Ba2TaO3N [Immm], (101) surface; ML-r2SCAN+rVV10; surface energy γ 1.08 J/m2
Ru3O4 [Pmn21], (001) surface; ML-r2SCAN; surface energy γ 1.42 J/m2
SmNbO4 [I41/amd, tetragonal], (310) surface; ML-r2SCAN; surface energy γ 0.82 J/m2
Sb3Ir2N2O8 [P4mm, tetragonal], (001) surface; ML-r2SCAN; surface energy γ 0.45 J/m2
Cs2Ca2BiAs [P4mm, tetragonal], (101) surface; ML-r2SCAN; surface energy γ 0.34 J/m2
Sc4Ta2Al5Ga3Pd [Cm], (010) surface; ML-r2SCAN; surface energy γ 1.78 J/m2
BaCa23Sn4O32 [Cmmm], (201) surface; ML-r2SCAN; surface energy γ 0.80 J/m2
FeCu4Si3 [F-43m], (100) surface; ML-r2SCAN; surface energy γ 1.06 J/m2